Estimates, from a fitted model

ML-estimated band gap [eV]
Zr0.3Ti0.7S3 | 1.21
ZnBiBrO2 | 3.00
LiAgZnSiSe4 | 2.54
barium nitride (Ia-3, cubic) | 0.84
Mg0.67Mn0.33GeN2 | 3.09
Cs4CdCl6 | 5.46
Fe1.12Ti0.88O3 | 1.45
Mg0.62Mn0.38GeN2 | 2.97
FeBiSeSO | 0.60
AgInFe4Te8 | 0.05
Cs0.25Rb0.75I | 5.72
CsSbP2S6 (P2_1, monoclinic) | 2.88
Ge0.05Si0.95O2 | 8.18